ML estimates for possibly hypothetical materials (not simulated directly):

[ML-r2SCAN+U+rVV10 and HSE06] Hf5Ga15Br21Cl14 in P2_1/m: low-frequency dielectric constant = 18.2
[ML-r2SCAN and HSE06] Rb2Na3Mn5P5 in P-1: low-frequency dielectric constant = 12.0
[ML-HSEsol] La4NbRh9O22 in Pna21: low-frequency dielectric constant = 17.9
[ML-r2SCAN+U and HSE06] Cu2OF3 in Amm2: low-frequency dielectric constant = 7.1